Estimates for ideal, clean interfaces

surrogate r2SCAN+rVV10 gives a film of hexagonal Co(10-11) on LiNbO2(0001) (remark: this method failed a lab check: work of separation) a work of separation of 1.01 J m⁻².
surrogate r2SCAN+rVV10 predicts that a film of BaAg5(11-21) on Nb(100) has a work of separation of 2.46 J m⁻².